Machine-learning estimates, not calculations

According to ML-r²SCAN+rVV10, LiCl (100) [Fm-3m]/Ga$_2$O$_3$ (01-12) [R-3c] has a work of separation per unit area of 1.21 J m-2.
At the ML-r²SCAN+rVV10 level, Cu$_3$Au (111) [Pm-3m]/BaF$_2$ (111) [Fm-3m] (remark: this method failed a lab check: work of separation) shows a work of separation per unit area of 0.47 J m-2.
At the ML-r²SCAN+rVV10 level, WN (0001) [P-6m2]/Ta$_3$Al$_2$C (100) [P4$_1$32] shows a work of separation per unit area of 5.96 J m-2.
According to ML-r²SCAN+rVV10, Cr$_3$C$_2$ (100) [Pnma]/GaAs (110) [F-43m] (remark: this method failed a lab check: work of separation) has a work of separation per unit area of 2.59 J m-2.
At the ML-r²SCAN+rVV10 level, V$_3$B$_4$ (001) [Immm]/Cu (110) [Fm-3m] shows a work of separation per unit area of 3.93 J m-2.
At the ML-r²SCAN+rVV10 level, GaSe (0001) [P-6m2]/Cs$_2$HgO$_2$ (101) [I4/mmm] shows a work of separation per unit area of 0.16 J m-2.
According to ML-r²SCAN+rVV10, Ta$_5$B$_6$ (010) [Cmmm]/LaYO$_3$ (110) [Pnma] (remark: this method failed a lab check: work of separation) has a work of separation per unit area of 1.53 J m-2.
According to ML-r²SCAN+rVV10, Nb$_2$AlC (0001) [P6$_3$/mmc]/YSi (001) [Cmcm] has a work of separation per unit area of 3.11 J m-2.
According to ML-r²SCAN+rVV10, I4/mmm In(101) on I4/mcm KInTe2(100) (remark: this method failed a lab check: work of separation) has a work of separation per unit area of 0.36 J m-2.
According to ML-r²SCAN+rVV10, I4/mcm W5Si3(100) on P4/mbm YB4(001) has a work of separation per unit area of 3.44 J m-2.
At the ML-r²SCAN+rVV10 level, HgIn (10-14) [R-3m]/BaNiF$_6$ (11-20) [R-3m] (remark: this method failed a lab check: work of separation) shows a work of separation per unit area of 1.79 J m-2.
At the ML-r²SCAN+rVV10 level, Pd$_3$S (110) [Cmcm]/CuGaS$_2$ (110) [I-42d] (remark: this method failed a lab check: work of separation) shows a work of separation per unit area of 1.38 J m-2.
According to ML-r²SCAN+rVV10, Zr$_2$InN (10-10) [P6$_3$/mmc]/HfSi$_2$ (021) [Cmcm] has a work of separation per unit area of 1.91 J m-2.
At the ML-r²SCAN+rVV10 level, Nb (110) in contact with Ti$_2$N (101) (remark: this method has passed no lab check, and failed one on pairs that react) shows an interface separation energy of 3.63 J m-2.
According to ML-r²SCAN+rVV10, CoGa$_3$ (001) [P4$_2$/mnm]/V (100) [Im-3m] has a work of separation per unit area of 4.03 J m-2.
According to ML-r²SCAN+rVV10, ZnCl$_2$ (010) [Pna2$_1$]/PbSe (100) [Fm-3m] has a work of separation per unit area of 0.63 J m-2.
At the ML-r²SCAN+rVV10 level, Cu$_2$SiS$_3$ (010) [Cc]/FeSi (110) [P2$_1$3] shows a work of separation per unit area of 1.48 J m-2.
At the ML-r²SCAN+rVV10 level, Fm-3m ZrB12(111) on R-3c Al2O3(0001) (remark: this method failed a lab check: work of separation) shows a work of separation per unit area of 1.68 J m-2.
According to ML-r²SCAN+rVV10, HfW$_2$ (100) [Fd-3m]/NbO (100) [Pm-3m] has a work of separation per unit area of 4.22 J m-2.
According to ML-r²SCAN+rVV10, Ni (001) in contact with Ni$_2$Si (210) (remark: this method has passed no lab check, and failed one on pairs that react) has an interface separation energy of 4.3 J m-2.
At the ML-r²SCAN+rVV10 level, I4/mcm CuAl2(110) on Pm-3m ZrIr3(111) shows a work of separation per unit area of 4.62 J m-2.
According to ML-r²SCAN+rVV10, the hexagonal BaAg5(0001)/rhombohedral LiCoO2(0001) interface (remark: this method failed a lab check: work of separation) has a work of separation per unit area of 1.26 J m-2.
At the ML-r²SCAN+rVV10 level, I41/amd Sn(100) on P63/mmc Zr3Al3C5(0001) shows a work of separation per unit area of 1.97 J m-2.
According to ML-r²SCAN+rVV10, CeO$_2$ (111) [Fm-3m]/Ba$_2$NF (0001) [R-3m] has a work of separation per unit area of 1.25 J m-2.
At the ML-r²SCAN+rVV10 level, LiRhO$_2$ (0001) [R-3m]/4H SiC (0001)A shows a work of separation per unit area of 3.14 J m-2.
According to ML-r²SCAN+rVV10, C (0001) [P6$_3$/mmc]/ScNiSb (110) [F-43m] (remark: this method failed a lab check: work of separation) has a work of separation per unit area of 0.39 J m-2.
According to ML-r²SCAN+rVV10, Al (100) [Fm-3m]/BaPdS$_2$ (110) [Cmcm] (remark: this method failed a lab check: work of separation) has a work of separation per unit area of 0.65 J m-2.
At the ML-r²SCAN+rVV10 level, ErMg (111) [Pm-3m]/Ag (111) [Fm-3m] shows a work of separation per unit area of 2.26 J m-2.
According to ML-r²SCAN+rVV10, FeP$_2$ (001) [Pnnm]/MgTiO$_3$ (01-12) [R-3] has a work of separation per unit area of 1.65 J m-2.
At the ML-r²SCAN+rVV10 level, P63/mmc Zr(10-11) on F-43m GaAs(110) (remark: this method failed a lab check: work of separation) shows a work of separation per unit area of 2.64 J m-2.
At the ML-r²SCAN+rVV10 level, Li$_3$Sb (100) [Fm-3m]/SrO (100) [Fm-3m] shows a work of separation per unit area of 0.96 J m-2.
According to ML-r²SCAN+rVV10, Pd$_7$Se$_2$ (001) [P2$_1$/c]/LaCd (100) [Pm-3m] has a work of separation per unit area of 4.39 J m-2.